crystal	symmetry	method	remark	result
amorphous Si62Ca30Al8 oxynitride with 44% N	-	ML-r2SCAN+rVV10	a learned potential made the glass	modulus of elasticity in tension 118 GPa
Zr3OsN	R-3, No. 148	ML-r2SCAN	-	ρ(300 K) 111 μΩ·cm